Zr7N6 (space group R-3)
functional: ML-DFT (r2SCAN)
resistivity ρ at 300 K: 48 μΩ-cm

Ti5Cu (space group R-3), (01-12)-oriented surface
functional: ML-DFT (r2SCAN)
surface formation energy: 1.99 J/m²

Ta2O5(110) with a Pd(001) overlayer
functional: ML-r2SCAN+rVV10 with HSE06 band edges
electron Schottky barrier: 2.34 eV

glassy silicon lanthanum oxide (La/(Si+La) = 0.07)
functional: an ML model of a learned potential
density: 2.45 g/cm³

InAlP (In fraction 0.0625)/AlGaAs (Al fraction 0.75) heterojunction on a (001) GaP substrate
functional: ML-HSE06 + spin-orbit coupling
remark: this method failed a lab check
VBO (In0.0625Al0.9375P − Al0.75Ga0.25As): -0.79 eV

Ti4IrIn3 (space group Pmm2)
functional: ML-DFT (r2SCAN)
shear modulus of elasticity: 48.3 GPa

K2SrNb6O17 (space group P-1), (001)-oriented surface
functional: ML-DFT (r2SCAN)
E_ads(H) from r2SCAN: 0.42 eV

Dy in contact with α-Ga2O3(0001)
functional: ML-DFT (r2SCAN)
interfacial energy per unit area (γ_int): -7.02 J/m²

FeCl3 bilayer
functional: ML-r2SCAN+rVV10
remark: this method failed a lab check
ideal work of separation: 0.192 J/m²

CdSe/HgMgSe (Hg fraction 0.3125) heterojunction on a (110) GaAs0.75P0.25 substrate
functional: ML-HSE06 + spin-orbit coupling
remark: this method failed a lab check
VBO (CdSe − Hg0.3125Mg0.6875Se): 0.32 eV

monolayer PtSe2 on TaSe2
functional: ML-r2SCAN+rVV10 with HSE06 band edges
remark: this method failed a lab check
electron Schottky barrier: 1.29 eV

monolayer ZrS2 on HfSiS
functional: ML-r2SCAN+rVV10 with HSE06 band edges
remark: this method failed a lab check
electron Schottky barrier: 0.26 eV

crystalline Ni3Ir/HfSiO4 interface, with 2 O/nm² at the interface
functional: ML-DFT (r2SCAN)
remark: a learned potential made the glass; this method failed a lab check
effective gate work function φm,eff: 5.40 eV

NdAlIn2O6 (space group P31m)
functional: ML-r2SCAN+rVV10
shear modulus of elasticity: 69 GPa

glassy silicon hafnium zirconium oxide (Hf/(Si+Hf+Zr) = 0.42, Zr/(Si+Hf+Zr) = 0.12)
functional: ML-r2SCAN with HSE06's shift
remark: a learned potential made the glass; this method failed a lab check
estimated Eg (Tauc): 5.74 eV

Sr4ZnO5 (space group I4), temperature: 300
functional: ML-DFT (r2SCAN)
directionally averaged lattice thermal conductivity κl at room temperature for a monoisotopic composition (Peierls–Boltzmann equation, r2SCAN): 1.80 W/m·K

Zr5Al3S (space group P6_3/mcm)
functional: ML-DFT (r2SCAN)
estimated Eg: 0.00 eV

CuInP2S6 bilayer
functional: ML-r2SCAN+rVV10
remark: this method failed a lab check
ideal work of separation: 0.268 J/m²

La5Sb3As (space group P6_3/mcm)
functional: ML-DFT (r2SCAN)
shear modulus of elasticity: 34.3 GPa

CaTiO3/NaSbO3 on SrTiO3(001)
functional: an ML model of a dielectric-dependent hybrid + spin-orbit coupling
remark: this method failed a lab check
VBO (CaTiO3 − NaSbO3): 0.89 eV

Ta(110) on Sr-ended SrSnO3(010) (orthorhombic perovskite structure)
functional: ML-r2SCAN+rVV10 with HSE06 band edges
electron Schottky barrier: -0.26 eV

glassy Ge–As (26 at.% Ge and 74 at.% As)
functional: ML-r2SCAN with HSE06's shift
remark: a learned potential made the glass; this method failed a lab check
estimated Eg (Tauc): 0.79 eV

KSc2Hf4Ru10O2 (space group P3m1)
functional: ML-DFT (r2SCAN)
shear modulus of elasticity: 69 GPa

DyLiS2 (space group R-3m)
functional: ML-hybrid DFT (HSE06)
remark: 4f levels left out
estimated Eg: 2.87 eV